Surrogate-model predictions

Compound & Theory & Work of separation [J/m^2] \\
\hline
I41/amd LuVO4(100) on P42/mnm TiO2(110) & ML-estimated r2SCAN+rVV10 & 1.49 \\
P6/mmm YSi2(10-11) on Fm-3m ErAs(100) & ML-estimated r2SCAN+rVV10 & 1.08 \\